Estimates, from a fitted model

Columns: ML-estimated melting point [K]; ML-estimated thermal conductivity λ [W/(m K)]
Rb4Tb2O5 is 1406, 1.24
Y26Ir8H9 (yttrium iridium hydride) is 1479, 1.57
ErZnCuS3 (erbium zinc copper sulfide) is 1405, 1.37
intermetallic Yb26Ru8Co9 is 943, 1.37
MnCo2 is 1659, 56
CoGe4Pt2 is 1145, 13.0
MgTi2Co2O8 (magnesium titanium cobalt oxide) is 1871, 3.17
SrGa2GeSe6 is 1126, 0.70
POI is 509, 3.01
Ni4Al2Si7 is 1394, 50.0
scandium trihydride (space group C2/m) is 1208, 12.1
Cs5Se3 is 932, 0.61
MgSnCu2Se4 is 1113, 2.66
intermetallic YbIn2 is 1262, 9.9
K3LaI6 (potassium lanthanum iodide) is 825, 0.58
Na2LaCl5 (sodium lanthanum chloride) (space group Pnma) is 851, 1.12